# Predictions of a model fitted to DFT for possibly hypothetical materials (not calculations)

ML-r2SCAN meta-GGA gives Au5As2O6 (P-31m, trigonal) a hydrostatic bulk modulus of 90 GPa.

ML-r2SCAN+rVV10 predicts that Tb4TlTe3 (P2/c, monoclinic) has a hydrostatic bulk modulus of 61 GPa.

ML-r2SCAN meta-GGA gives Th2CeS3 (P2/m, monoclinic) a hydrostatic bulk modulus of 101 GPa.

ML-r2SCAN meta-GGA gives SrBaS2 (Pnma, orthorhombic) a hydrostatic bulk modulus of 45 GPa.

ML-r2SCAN+rVV10 gives BiAgCa2Se4 (P2/m, monoclinic) a hydrostatic bulk modulus of 56 GPa.

ML-r2SCAN+rVV10 gives Pd5Ge (C2/m, monoclinic) a hydrostatic bulk modulus of 171 GPa.

ML-r2SCAN meta-GGA predicts that Sr4Nb2Ge3Mo3O21 (Pnna, orthorhombic) has a hydrostatic bulk modulus of 109 GPa.

ML-r2SCAN meta-GGA predicts that IrRa3N3 (P63/m, hexagonal) has a hydrostatic bulk modulus of 47 GPa.

ML-r2SCAN meta-GGA gives CuNi3Ba2P2 (C2/m, monoclinic) a hydrostatic bulk modulus of 73 GPa.

ML-r2SCAN meta-GGA predicts that AlCu5 (Cmmm, orthorhombic) has a hydrostatic bulk modulus of 157 GPa.

ML-r2SCAN meta-GGA gives CaNi7As2 (I4/mmm, tetragonal) a hydrostatic bulk modulus of 139 GPa.

ML-r2SCAN meta-GGA gives HfZr2Ta2Co3Ru6 (Amm2) a hydrostatic bulk modulus of 223 GPa.

ML-r2SCAN meta-GGA gives Au3VLa2Si4 (P-4m2, tetragonal) a hydrostatic bulk modulus of 112 GPa.

ML-r2SCAN+U predicts that Pt3MnO8 (P63mc, hexagonal) has a hydrostatic bulk modulus of 117 GPa.

ML-r2SCAN meta-GGA gives ZnCrIrO6 (P42nm) a hydrostatic bulk modulus of 210 GPa.

ML-r2SCAN+U predicts that Pt12Au4Mg (Pmm2, orthorhombic) has a hydrostatic bulk modulus of 220 GPa.

ML-r2SCAN meta-GGA predicts that Mg(HSO4)2 (P21/c) has a hydrostatic bulk modulus of 32 GPa.

ML-r2SCAN meta-GGA predicts that AuPdSc (P63/mmc, hexagonal) has a hydrostatic bulk modulus of 131 GPa.

ML-r2SCAN meta-GGA gives CuY2N (P63/mmc, hexagonal) a hydrostatic bulk modulus of 92 GPa.

ML-r2SCAN meta-GGA predicts that In2Zn2O5 (P63/mmc, hexagonal) has a hydrostatic bulk modulus of 157 GPa.

ML-r2SCAN+U gives NaCu3O2 (R-3m) a hydrostatic bulk modulus of 49 GPa.

ML-r2SCAN meta-GGA predicts that Au5Pd6Zn8Sr6 (Cmcm, orthorhombic) has a hydrostatic bulk modulus of 71 GPa.

ML-r2SCAN meta-GGA predicts that YNi2Ir2 (I4/mmm) has a hydrostatic bulk modulus of 193 GPa.

ML-r2SCAN+rVV10 gives CuOCl2 (C2/m) a hydrostatic bulk modulus of 12 GPa.